# Estimates from a network trained on simulations for real and hypothetical materials

elemental tin (Sn) (Fd-3m, no. 227), dilute Ge impurity by ML-r²SCAN → E_sol relative to the pure solute element 0.32 eV
rhenium (Re) (P6_3/mmc, no. 194), dilute Cu impurity by ML-r²SCAN → E_sol relative to the pure solute element 0.74 eV
fcc nickel, dilute Zn impurity by ML-r²SCAN → E_sol relative to the pure solute element -0.38 eV
bcc elemental tantalum, dilute Ga impurity by ML-r²SCAN → E_sol relative to the pure solute element -0.40 eV
Cr (Im-3m), dilute Si solute by ML-r²SCAN → E_sol relative to the pure solute element -0.51 eV
face-centered cubic elemental ruthenium, dilute Ge impurity by ML-r²SCAN → E_sol relative to the pure solute element 0.02 eV
carbon (C) (P6_3/mmc, no. 194), dilute Ni impurity by ML-r²SCAN+rVV10 → E_sol relative to the pure solute element 5.54 eV
Fe (P63/mmc), dilute Nb solute by ML-r²SCAN → E_sol relative to the pure solute element 0.07 eV
In (I4/mmm), dilute Ge solute by ML-r²SCAN → E_sol relative to the pure solute element 0.75 eV
face-centered cubic platinum, dilute Mn impurity by ML-r²SCAN → E_sol relative to the pure solute element -2.15 eV
bcc wolfram, dilute Sr impurity by ML-r²SCAN → E_sol relative to the pure solute element 6.27 eV
yttrium (Y) (P6_3/mmc, no. 194), dilute Os impurity by ML-r²SCAN+rVV10 → E_sol relative to the pure solute element 0.58 eV
body-centered cubic molybdenum, dilute Hf impurity by ML-r²SCAN → E_sol relative to the pure solute element -0.46 eV
aluminium (Al) (P6_3/mmc, no. 194), dilute Zr impurity by ML-r²SCAN → E_sol relative to the pure solute element -1.31 eV
titanium (Ti) (P6_3/mmc, no. 194), dilute Pd impurity by ML-r²SCAN → E_sol relative to the pure solute element -0.73 eV
elemental antimony (Sb) (R-3m, no. 166), dilute Ba impurity by ML-r²SCAN+rVV10 → E_sol relative to the pure solute element -1.12 eV
iridium (Ir) (Fm-3m, no. 225), dilute Sb impurity by ML-r²SCAN → E_sol relative to the pure solute element 1.31 eV
metallic rhodium (Rh) (P6/mmm, no. 191), dilute Hf impurity by ML-r²SCAN → E_sol relative to the pure solute element -2.60 eV
Ca (C2/m), dilute Zr solute by ML-r²SCAN+rVV10 → E_sol relative to the pure solute element 1.01 eV